Predictions of a model fitted to DFT for real and hypothetical materials (not simulated directly):

Task: estimate the ML-r2SCAN result for Ba3Y4O9 (R-3, rhombohedral) (temperature: 300).
Answer: isotopically pure average lattice thermal conductivity at 300 K (r2SCAN, BTE) 1.97 W/(m K)